Estimates, from a fitted model

Columns: ML-estimated lattice parameter a [nm]; ML-estimated formation enthalpy [eV per atom]; ML-estimated Debye characteristic temperature [K]; ML-estimated melting point [K]; ML-estimated highest zone-center phonon frequency [cm⁻¹]
Cs3Er2Ta0.06Br8.94 (space group P63/mmc) = 0.917 -2.19 120 1044 200
Gd2W0.8Re0.2O5 (space group I4/m, no. 87) = 0.910 -3.19 370 2110 790
Mn3Co0.9Fe0.1N0.74 (space group Pm-3m, no. 221) = 0.3936 -0.25 460 1461 550
Li20.4Si136N3.6 (space group Fd-3m) = 1.158 -0.07 580 1211 570
Ba6Na2Mn2As2O17 (space group P63/mmc, no. 194) = 0.6018 -2.49 350 1574 830
Nd4CdS (space group F-43m, no. 216) = 1.093 -0.81 200 1351 210
CdPt5 (space group P6/mmm, no. 191) = 0.4526 -0.12 240 1711 200
InCuZn (space group F-43m, no. 216) = 0.666 -0.08 280 804 200
SrSbNO2 (space group I4/mcm, no. 140) = 0.6138 -1.69 320 1228 980
MgPbCl6 (space group R-3) = 0.753 -1.31 180 552 330
Cu4MnGe3 (space group P63/mmc, no. 194) = 0.5327 -0.06 310 954 270
Sr2H3Br (space group P-3m1, no. 164) = 0.4194 -1.11 310 1190 1000
Lu3In (space group Pm-3n, no. 223) = 0.6011 -0.39 180 1623 160
LaCoAg3 (space group I4mm, no. 107) = 0.4736 -0.07 190 1061 210
Cs2KNiCl6 (space group Fm-3m, no. 225) = 1.005 -1.73 160 759 320
Ni45Fe5Mn22.52Rh27.48 (space group Fm-3m, no. 225) = 0.5345 -0.20 380 1543 270
Zr4Cu2O (space group Fd-3m) = 1.219 -0.98 280 1684 430
KCaH3 (space group Pm-3m, no. 221) = 0.4381 -0.49 430 1038 1100
Mg0.36Zn0.64Te (space group F-43m, no. 216) = 0.5815 -0.76 210 1344 270
NaCeCl4 (space group P-6) = 0.807 -2.54 230 942 250
Eu2IrSe3 (space group P63/mmc, no. 194) = 0.5797 -1.49 190 1639 200
Nb2Ca5Ta2O15 (space group P-3m1, no. 164) = 0.6023 -3.26 470 2065 900
NaRh2PbF11 (space group I41/a) = 0.778 -1.99 230 708 630
In0.2Sn0.8 (space group I4/mmm, no. 139) = 0.4534 -0.04 140 461 120
NbAgBr6 (space group P42/mcm) = 0.669 -0.88 120 620 250
Mg2ZnCu0.2Co0.8O4 (space group Fm-3m, no. 225) = 0.4051 -2.31 600 1908 620
BaCu1.35Ga0.65P2 (space group I4/mmm, no. 139) = 0.4091 -0.73 330 1445 320
Li2ZrWO6 (space group R-3, no. 148) = 0.5174 -2.77 490 1690 880
WS3 (tungsten(VI) sulfide) (space group R-3c, no. 167) = 0.699 -0.48 210 1022 530
TbP12 (space group Fm-3m, no. 225) = 0.995 -0.31 370 1033 530
Ba1.4Sr0.6SnO4 (space group I4/mmm, no. 139) = 0.4316 -2.76 410 2146 690
KSbMoO6 (space group Fd-3m, no. 227) = 1.080 -1.93 380 1357 970